Te-La-Ga glass (24 at.% La and 24 at.% Ga, balance Te) | ML-r2SCAN+rVV10 (remark: a learned potential made the glass) | density 5.8 g/cm³
orthorhombic Zn2HgO3 (Imm2) | ML-DFT (r2SCAN) (remark: without LO-TO splitting) | highest phonon wavenumber at q = 0 (without LO–TO splitting) 518 cm^-1
monoclinic BiSb7Te12 (C2/m), lead replacing bismuth | ML-r2SCAN+rVV10 with HSE06 band edges (remark: further charges may be stable) | ε(0/1−) − Ev 0.0 eV
interface of PbZrO3 with NaSbO3 (substrate: NdGaO3(001)) | an ML model of a dielectric-dependent hybrid + SOC (remark: this method failed a lab check) | conduction band discontinuity ΔEc (positive if higher in NaSbO3) -1.5 eV
amorphous Sn69Al23Mg8 oxide | ML-r2SCAN+rVV10 (remark: a learned potential made the glass) | density 5.8 g/cm³
Ge9O3N10 (P63/m) | ML-DFT (r2SCAN) (remark: without LO-TO splitting) | highest phonon wavenumber at q = 0 (without LO–TO splitting) 1007 cm^-1
orthorhombic ScP5O14 (101) (Pnma), from the bulk band edges | ML-DFT (r2SCAN) | E_vac − E_VBM 9.0 eV
Mo(110) on CaMoO4(112) (scheelite structure) | ML-r2SCAN+rVV10 with HSE06 band edges | electron barrier height 0.6 eV